Estimated by a model fitted to DFT

* hexagonal TiB₂ (10-12)/tetragonal Pt₂Si (100): ML-estimated r²SCAN+rVV10 interfacial work of separation 3.58 J m⁻²
* P63/mmc Be(0001) on P4/mbm Nb3B2(111): ML-estimated r²SCAN+rVV10 interfacial work of separation 4.05 J m⁻²
* cubic ScPt (110)/cubic Cu₃TaTe₄ (110): ML-estimated r²SCAN+rVV10 (remark: this method failed a lab check: work of separation) interfacial work of separation 1.22 J m⁻²
* orthorhombic Cr₃C₂ (001)/rhombohedral NaLuS₂ (10-14): ML-estimated r²SCAN+rVV10 (remark: this method failed a lab check: work of separation) interfacial work of separation 1.6 J m⁻²